Estimates from a network trained on simulations for materials that may not exist.

Ca4SbAsI2 (P2/m); ML-r²SCAN with spin–orbit coupling; valence spin splitting coefficient α 0.0000 eV Å
Ga5N3Ta8 (I-42m, no. 121); ML-DFT-r2SCAN; reflectance (650 nm) 54.1 %
Br4Mo2O7Te (I4, no. 79); ML-r²SCAN+rVV10; vibrational free energy (1000 K) -311 meV/atom
AgCu4La2PtRh4 (P4/mmm, no. 123); ML-DFT-r2SCAN; lowest plasmon 10.7 eV
In0.72Sn0.17W0.09Sc0.02O1.72 glass; ML-r²SCAN+rVV10 (remark: a learned potential made the glass); mean bond length 2.117 Å
FeNbO7Sr3 (I4mm, no. 107); ML-r²SCAN+U and HSE06; ionic permittivity 38.1
H3Mn6TaZr2 (Cmcm, no. 63); ML-DFT-r2SCAN; magnetisation 0.016 T
AlCa2GaO5 (Ima2, no. 46); ML-DFT-r2SCAN; size of hydrostatic d 0.78 pC/N